* RhSi/α-Ga2O3(0001) contact: ML-r²SCAN with HSE06 band edges (remark: this method failed a lab check) electron barrier 0.80 eV
* Nb3Ge/InAlP2(001) contact: ML-r²SCAN with HSE06 band edges (remark: this method failed a lab check) electron barrier 1.04 eV
* Nb2Se3/6H-SiC(000-1) contact: ML-r²SCAN with HSE06 band edges (remark: this method failed a lab check) electron barrier 1.57 eV
* TiRu/4H-SiC(0001) contact: ML-r²SCAN with HSE06 band edges (remark: this method failed a lab check) electron barrier 1.34 eV